Surrogate-model predictions (not calculations):

La2AlZn (No. 11) by ML-r²SCAN (remark: probably metallic, and in good metals electrons carry most of the heat) -> minimum lattice thermal conductivity κ_min 0.438 W/m·K
Mn6AsSe2 (No. 189) by ML-r²SCAN (remark: probably metallic, and in good metals electrons carry most of the heat) -> minimum lattice thermal conductivity κ_min 0.752 W/m·K